Machine-learning estimates, not calculations

| crystal | method | remark | work of separation [J/m^2] |
|---|---|---|---|
| NiMnSb(111) deposited on ThCl4(100) | ML-predicted r²SCAN+rVV10 | this method failed a lab check: work of separation | 0.53 |
| hexagonal Co(0001) deposited on MoP2(010) | ML-predicted r²SCAN+rVV10 | - | 2.77 |
| TbZn(111) deposited on ZrS(001) | ML-predicted r²SCAN+rVV10 | - | 1.78 |
| TaN(11-20) (P-6m2) deposited on ScNi2(111) | ML-predicted r²SCAN+rVV10 | - | 3.95 |
| Ni3Si(111) deposited on BiI3(01-12) | ML-predicted r²SCAN+rVV10 | this method failed a lab check: work of separation | 1.22 |
| InS(010) deposited on FeF2(101) | ML-predicted r²SCAN+rVV10 | - | 1 |
| ScGe(010) deposited on IrGe(001) | ML-predicted r²SCAN+rVV10 | - | 2.5 |
| P63/mmc V2AlC(0001) on Fm-3m Ca(110) | ML-predicted r²SCAN+rVV10 | - | 2.04 |
| TaNi2(001) deposited on Cu2HgSiTe4(001) | ML-predicted r²SCAN+rVV10 | this method failed a lab check: work of separation | 1.79 |
| Zn(0001) deposited on rock salt-type MgO(110) | ML-predicted r²SCAN+rVV10 | this method failed a lab check: a work of adhesion's change between two substrates | 1.47 |
| Fm-3m YSe(100) on Fm-3m Ba2MgWO6(100) | ML-predicted r²SCAN+rVV10 | this method failed a lab check: work of separation | 2.28 |
| ZnO(10-10) deposited on RbSmSe2(10-11) | ML-predicted r²SCAN+rVV10 | - | 0.65 |
| Sc3InN(110) deposited on Hf5Te4(110) | ML-predicted r²SCAN+rVV10 | - | 1.33 |
| MgTi2O5(001) deposited on Sr3SiO(100) | ML-predicted r²SCAN+rVV10 | - | 1.19 |
| CoGa(110) deposited on Co2Si(100) | ML-predicted r²SCAN+rVV10 | - | 3.59 |
| P63/mmc CuScO2(11-20) on I-42m Ag2ZnSnS4(001) | ML-predicted r²SCAN+rVV10 | - | 0.79 |